Estimates for ideal, clean interfaces

tetragonal titanium diantimonide (101) on cubic tin telluride (100)
functional: ML-r2SCAN+rVV10
remark: this method failed a lab check: work of separation
work of separation (WoS): 0.87 J m-2

Ibam Ti6Ge5(010) on P6/mmm ThNi2(10-10)
functional: ML-r2SCAN+rVV10
work of separation (WoS): 4.1 J m-2

cubic ScNiSb(110) on half-Heusler NdPdBi(110)
functional: ML-r2SCAN+rVV10
work of separation (WoS): 1.86 J m-2

orthorhombic Hf$_3$AlN(001) on hexagonal holmium(0001)
functional: ML-r2SCAN+rVV10
work of separation (WoS): 2.88 J m-2

titanium disilicide (010) [Fddd] on tetragonal Ag$_2$BaGeS$_4$(110)
functional: ML-r2SCAN+rVV10
remark: this method failed a lab check: work of separation
work of separation (WoS): 1.33 J m-2

delafossite PtCoO$_2$(0001) on orthorhombic magnesium dititanate (001)
functional: ML-r2SCAN+rVV10
remark: this method failed a lab check: work of separation
work of separation (WoS): 2.69 J m-2

Fm-3m TaC(100) on F-43m InSb(110)
functional: ML-r2SCAN+rVV10
remark: this method failed a lab check: work of separation
work of separation (WoS): 0.8 J m-2

trigonal tantalum hemicarbide (0001) on rhombohedral lanthanum aluminate (10-14)
functional: ML-r2SCAN+rVV10
remark: this method failed a lab check: work of separation
work of separation (WoS): 1.97 J m-2

Pnma PdSi(011) on P-6m2 TaN(11-20)
functional: ML-r2SCAN+rVV10
work of separation (WoS): 2.93 J m-2

cubic Ca$_3$SnO(110) on cubic potassium bromide (110)
functional: ML-r2SCAN+rVV10
work of separation (WoS): 0.67 J m-2

bcc sodium(110) on cubic LaPd$_3$(100)
functional: ML-r2SCAN+rVV10
work of separation (WoS): 1.69 J m-2

cubic iron(110) on cubic silver oxide (110)
functional: ML-r2SCAN+rVV10
remark: this method failed a lab check: work of separation
work of separation (WoS): 3.11 J m-2

cubic lanthanum monoselenide (100) on aragonite-type lanthanum borate (100)
functional: ML-r2SCAN+rVV10
remark: this method failed a lab check: work of separation
work of separation (WoS): 1 J m-2

monoclinic CuAl(11-2) on orthorhombic SrN$_6$(011)
functional: ML-r2SCAN+rVV10
remark: this method failed a lab check: work of separation
work of separation (WoS): 0.76 J m-2

P21212 Pd7Se4(010) on P-6m2 LiPd(0001)
functional: ML-r2SCAN+rVV10
work of separation (WoS): 2.48 J m-2

orthorhombic Y$_3$Ge$_5$(010) on monoclinic scandium niobate (010)
functional: ML-r2SCAN+rVV10
remark: this method failed a lab check: work of separation
work of separation (WoS): 1.22 J m-2

α-ThSiO$_4$(110) on monoclinic zinc pyrovanadate (111)
functional: ML-r2SCAN+rVV10
work of separation (WoS): 1.09 J m-2

Cmcm ZrGe2(010) on P63/mmc Zr2N2S(0001)
functional: ML-r2SCAN+rVV10
remark: this method failed a lab check: work of separation
work of separation (WoS): 1.93 J m-2

fcc rhodium(110) on rhombohedral nickel subsulfide (10-11)
functional: ML-r2SCAN+rVV10
work of separation (WoS): 2.97 J m-2

hexagonal tungsten carbide (10-10) on orthorhombic palladium monogermanide (011)
functional: ML-r2SCAN+rVV10
work of separation (WoS): 2.22 J m-2

fcc gold(110) on hexagonal vanadium diboride (10-12)
functional: ML-r2SCAN+rVV10
work of separation (WoS): 3.18 J m-2

orthorhombic Ir$_2$Si(010) on A15 Nb$_3$Au(110)
functional: ML-r2SCAN+rVV10
work of separation (WoS): 5.43 J m-2

iron(110)–ditantalum silicide (101) (CuAl2 structure) interface
functional: ML-r2SCAN+rVV10
remark: this method has passed no lab check, and failed one on pairs that react
interfacial cleavage energy: 4.56 J m-2

Pnma PtGe(001) on Fm-3m LuS(100)
functional: ML-r2SCAN+rVV10
work of separation (WoS): 1.94 J m-2

L10 platinum manganese (110) on orthorhombic LaRh(111)
functional: ML-r2SCAN+rVV10
work of separation (WoS): 2.84 J m-2

silica(100) [P4$_1$2$_1$2] on monoclinic lutetium tantalate (010)
functional: ML-r2SCAN+rVV10
work of separation (WoS): 1.85 J m-2

cubic LaCd(111) on hexagonal manganese arsenide (10-10)
functional: ML-r2SCAN+rVV10
work of separation (WoS): 1.99 J m-2

cubic iron rhodium (110) on cubic BaNbO$_3$(100)
functional: ML-r2SCAN+rVV10
work of separation (WoS): 2.59 J m-2

zinc-blende zinc telluride (110) on monoclinic zirconium trisulfide (001)
functional: ML-r2SCAN+rVV10
work of separation (WoS): 0.2 J m-2

hexagonal Zr$_5$Si$_3$(0001) on cubic cadmium sulfide (111)A
functional: ML-r2SCAN+rVV10
remark: this method failed a lab check: work of separation
work of separation (WoS): 2.51 J m-2

AlB2-type ThNi$_2$(10-11) on tetragonal titanium trialuminide (101)
functional: ML-r2SCAN+rVV10
work of separation (WoS): 3.25 J m-2

tetragonal Zr$_3$Ge(100) on cubic silicon(110)
functional: ML-r2SCAN+rVV10
remark: this method failed a lab check: work of separation
work of separation (WoS): 3.71 J m-2